Estimated by a model fitted to DFT

polar orthorhombic HfO2 (space group Pca2_1), Ag diffusing interstitially, +2 charge state / ML-predicted hybrid DFT (HSE06) / migration barrier: 1.76 eV
α-quartz GeO2 (space group P3_121), Mo diffusing interstitially, +3 charge state / surrogate DFT (r2SCAN) / migration barrier: 1.12 eV
zincblende ZnS (space group F-43m), diffusion of the Hf(Zn)-V(Zn) complex, neutral / ML-predicted hybrid DFT (HSE06) / migration barrier: 1.6 eV
β-Ga2O3 (space group C2/m), Cr diffusing interstitially, +2 charge state / estimated DFT (r2SCAN) / migration barrier: 0.77 eV
Ge, diffusion of the H(Ge)-V(Ge) complex, +1 charge state / ML-DFT (r2SCAN) / migration barrier: 1.28 eV
LiTaO3 (space group R3c), Au migration by the interstitial mechanism, rhombohedral, charge -1 / ML-hybrid DFT (HSE06) / migration barrier: 1.07 eV
N1 Ti1, diffusion of the K(N)-V(N) complex / surrogate DFT (r2SCAN) / migration barrier: 3.39 eV
TiSi2 (space group Fddd), Pd migration by the vacancy mechanism, C54, on Si's site, paired with a vacancy of Si / ML-DFT (r2SCAN) / migration barrier: 1.19 eV